Approximate values from a learned model for materials that may not exist (not calculations):

| Formula | Space group | Theory | Electronic part of the relative permittivity (εel) |
|---|---|---|---|
| AlMgLaS4 | Imma | ML-HSE | 5.25 |